Estimates, from a fitted model

# ML-estimated modulus of rigidity [GPa]
AgPt<sub>0.68</sub>Au<sub>0.32</sub> intermetallic 51
neodymium vanadium fluoride NdVF 39.5
LaAl0.08Si4.92 47.2
strontium samarium gallium oxide SrSm<sub>2</sub>Ga<sub>2</sub>O<sub>7</sub> 83
Fe4Si13 104
InP<sub>0.92</sub>Sb<sub>0.08</sub> 32.3
Nb4MgO3 97
Na0.94Li0.06 2.25
CaCo<sub>1.085</sub>Ni<sub>0.7458</sub>Pd<sub>0.0393</sub>As<sub>2</sub> 39.3
La<sub>0.9</sub>Sc<sub>0.1</sub>Fe<sub>2</sub> intermetallic 27.0
Ba<sub>0.2</sub>Lu<sub>2</sub>Al<sub>2</sub>Sr<sub>0.8</sub>O<sub>7</sub> 105
S<sub>2</sub>N<sub>2</sub>O 6.7
NbIn 62
Ca2SiS4 21.8
manganese hafnium nickel antimonide MnHfNi<sub>2</sub>Sb<sub>2</sub> 54
Ti<sub>3</sub>V<sub>4</sub>Pd<sub>3</sub> intermetallic 58
europium indium copper silicide EuIn<sub>3</sub>Cu<sub>5</sub>Si<sub>2</sub> 45.6
LaMn<sub>10.7</sub>Ga<sub>1.3</sub> intermetallic [Immm] 61
P0.96In0.04 19.6
gadolinium strontium iron oxide Gd<sub>2</sub>SrFe<sub>2</sub>O<sub>7</sub> 73
nickel nitride Ni<sub>5</sub>N<sub>2</sub> 71
TiMoFe intermetallic 82
Mg<sub>3</sub>Al<sub>2</sub>Ge<sub>3</sub>O<sub>12</sub> 85
Ca7Ga4As9 32.4
NbSeCo<sub>2</sub> 57
Si<sub>0.4</sub>As<sub>0.6</sub> 28.4
Co<sub>0.85</sub>Ni<sub>0.15</sub>Sb<sub>2</sub>F<sub>12</sub> 16.5
Ca2GeSiO6 87
lanthanum nickel antimonide La<sub>2</sub>Ni<sub>9</sub>Sb 54
CsBaF3 16.1
YbPr2 13.4
Pd<sub>0.5</sub>Ni<sub>1.5</sub>InSbO<sub>6</sub> 74